Q: What does ML-r²SCAN give for In3 La2 Rh1 (R-3m)?
A: The 400–700 nm absorption cross section per volume of a sphere in water in the small-particle limit is 18 μm²/μm³.